These calculated values have been blurred a little, so none is exact

monoclinic HfO2, complex of one F atom in place of a host O atom and the Lu-on-Hf substitution at nearest-neighbour separation; approximate HSE06; 0/-1 level, VBM-referenced: 5.72 eV
wurtzite GaN [P63mc], F on N's site next to In on Ga's site; approximate HSE06; +2/0 ionization level above the VBM: 2.25 eV
diamond cubic Si [Fd-3m], C on Si's site next to In on Si's site; approximate HSE06; fixed-charge binding energy (q = -1): 0.76 eV
α-Al2O3, nitrogen at an oxygen site paired with a missing oxygen atom; approximate HSE06; binding energy with the Fermi level at mid-gap: 1.17 eV
4H-SiC, substitutional P on the Si site immediately neighbouring C occupying one Si site; approximate HSE06; binding energy (positive if they attract) (between neutral defects): 0.28 eV
ZrO2, interstitially diffusing N with charge +3, tetragonal; approximate r2SCAN (remark: The lowest form's or the saddle's largest moves, in the smaller cell and then in HSE06, add up to over 0.8 Å, so HSE06's value is less sure); diffusion barrier (in all three dimensions): 0.44 eV